Compound  Symmetry  Theory  Shear modulus μ [GPa]
Ba35BeO36  P3m1  ML-DFT (r2SCAN)  27
La2Y4InTe3As5  No. 8  ML-r2SCAN+rVV10  36